A machine-learned model estimated all of the following values to approximate the stated functional; they are not calculations or measurements. Some random noise has been added.

The ML-predicted HSE06 result for the capture energy (drop in energy on adding one neutral interstitial to the neutral cluster) of the Pt interstitial attached to a dopant-vacancy complex of composition Be3V in germanium is about 3.5 eV.
In this work, the segregation energy per dopant atom for the Zr/Si(111) heterointerface hosting an interstitial Ta atom (remark: an idealized interface) at the ML-predicted r2SCAN level is -2.6 eV.
The ML-predicted HSE06 data give the pair binding energy (energy of the isolated neutral defects minus that of the neutral pair) for a single Sn atom replacing W in the first coordination shell of an adsorbed Li atom in monolayer WS2 as 2.18 eV.
Based on ML-predicted HSE06, the defect binding energy (pair and separate parts all uncharged, positive means bound) for a vacancy on the As sublattice with a single Pt atom replacing Ga as its nearest neighbour in zinc-blende GaAs is estimated at 2.02 eV.
